Estimates for ideal, clean interfaces

cubic RbAu(110) deposited on cubic ZnCr2O4(100) by surrogate r2SCAN+rVV10 -> interfacial work of separation 1.39 J m-2
Fm-3m VN(100) on P63/mmc C(0001) by surrogate r2SCAN+rVV10 -> interfacial work of separation 0.45 J m-2
tetragonal ZrAl3(001) deposited on hexagonal Be(0001) by surrogate r2SCAN+rVV10 -> interfacial work of separation 2.64 J m-2
tetragonal MnPt(101) deposited on orthorhombic LaGaO3(110) by surrogate r2SCAN+rVV10 (remark: this method failed a lab check: work of separation) -> interfacial work of separation 1.33 J m-2
tetragonal Zr9S2(001) deposited on tetragonal WSi2(001) by surrogate r2SCAN+rVV10 -> interfacial work of separation 4.21 J m-2
film of TiN(001) on VSi-ended V3Si(001) by surrogate r2SCAN+rVV10 (remark: this method has passed no lab check, and failed one on pairs that react) -> interfacial work of separation 2.56 J m-2
cubic LaMg(110) deposited on trigonal MgO2H2(0001) by surrogate r2SCAN+rVV10 (remark: this method failed a lab check: work of separation) -> interfacial work of separation 0.69 J m-2
cubic CaF2(110) deposited on orthorhombic InOF(100) by surrogate r2SCAN+rVV10 -> interfacial work of separation 1.02 J m-2
cubic YRh2(111) deposited on orthorhombic NdGaO3(110) by surrogate r2SCAN+rVV10 (remark: this method failed a lab check: work of separation) -> interfacial work of separation 2.56 J m-2
hexagonal Ta2AlC(0001) deposited on rhombohedral SbI3(10-11) by surrogate r2SCAN+rVV10 (remark: this method failed a lab check: work of separation) -> interfacial work of separation 2.21 J m-2
tetragonal LaOF(100) deposited on tetragonal SrMoO4(001) by surrogate r2SCAN+rVV10 -> interfacial work of separation 0.62 J m-2
orthorhombic PtGe(011) deposited on rhombohedral InSe(0001) by surrogate r2SCAN+rVV10 (remark: this method failed a lab check: work of separation) -> interfacial work of separation 0.34 J m-2
cubic VRh3(100) deposited on rhombohedral Ni3S2(10-11) by surrogate r2SCAN+rVV10 -> interfacial work of separation 3.31 J m-2
P42/mnm SnO2(101) on Fm-3m SrF2(111) by surrogate r2SCAN+rVV10 -> interfacial work of separation 1.27 J m-2
film of CuAu(101) on ZnO(11−20) by surrogate r2SCAN+rVV10 (remark: this method failed a lab check: a work of adhesion's change between two substrates) -> interfacial work of separation 1.17 J m-2
orthorhombic ZrGe(110) deposited on orthorhombic Cr3C2(001) by surrogate r2SCAN+rVV10 -> interfacial work of separation 3.53 J m-2
cubic LiF(100) deposited on cubic ScPtSb(100) by surrogate r2SCAN+rVV10 -> interfacial work of separation 0.36 J m-2
Fd-3m YPt2(111) on I4/mcm Pt3Ge(101) by surrogate r2SCAN+rVV10 -> interfacial work of separation 4.15 J m-2
Fddd Ag2SO4(011) on Cmc21 BaZnF4(010) by surrogate r2SCAN+rVV10 -> interfacial work of separation 0.66 J m-2
hexagonal Zr2InN(10-10) deposited on cubic CsPbF3(100) by surrogate r2SCAN+rVV10 (remark: this method failed a lab check: work of separation) -> interfacial work of separation 0.57 J m-2
P63/mmc La(0001) on C2/m Ni3Sn4(001) by surrogate r2SCAN+rVV10 -> interfacial work of separation 2.46 J m-2
orthorhombic Nb3B4(001) deposited on cubic LiCl(100) by surrogate r2SCAN+rVV10 (remark: this method failed a lab check: work of separation) -> interfacial work of separation 0.45 J m-2
hexagonal Co(10-10) deposited on orthorhombic RuAl2(101) by surrogate r2SCAN+rVV10 (remark: this method failed a lab check: work of separation) -> interfacial work of separation 4.09 J m-2
hexagonal WC(10-10) deposited on tetragonal Ba3TiS5(001) by surrogate r2SCAN+rVV10 (remark: this method failed a lab check: work of separation) -> interfacial work of separation 1.35 J m-2